Surrogate-model predictions

## hexagonal GeO2, As at a site normally held by Ge in the first coordination shell of one Fe atom in an interstitial position
ML-predicted HSE06 results
binding energy (positive if they attract) (As_Ge(+1) + Fe_i(+1) → As_Ge–Fe_i(+2)): -0.84 eV

## In2O3, Te on interstitial sites with charge 0, bixbyite
surrogate r2SCAN results
migration barrier: 1.2 eV

## TaC (Fm-3m), Sn migration by the vacancy mechanism, rock-salt, on C's site, paired with a vacancy of C
surrogate r2SCAN results
activation energy for migration: 4.84 eV

## zinc-blende GaP (F-43m), Zr_Ga-Mn_i complex
estimated HSE06 results
remark: shallow levels aren't counted
transition level above valence band (0/-1): 2.13 eV

## m-HfO2, interstitial F next to interstitial Li
surrogate HSE06 results
remark: shallow levels aren't counted
thermodynamic charge transition level (+1/0) from the valence band: 1.04 eV

## Si2N2O (Cmc21), B on Si's site next to interstitial vanadium (V, which isn't a vacancy)
ML-predicted DFT-HSE06 results
association energy (positive if bound) for B_Si× + vanadiumᵢ•• -> (B_Si–vanadiumᵢ)••: 2.97 eV

## C (Fd-3m), S in place of one C atom paired with a Cu atom at an interstitial site
estimated HSE06 results
binding energy when E_F lies at the valence band's top: -2.4 eV

## monoclinic ZrO2, complex of substitutional Ba on the Zr sublattice and Sr at a Zr site
estimated HSE06 results
binding energy for Ba_Zr(0) + Sr_Zr(-2) → Ba_Zr–Sr_Zr(-2): 0.93 eV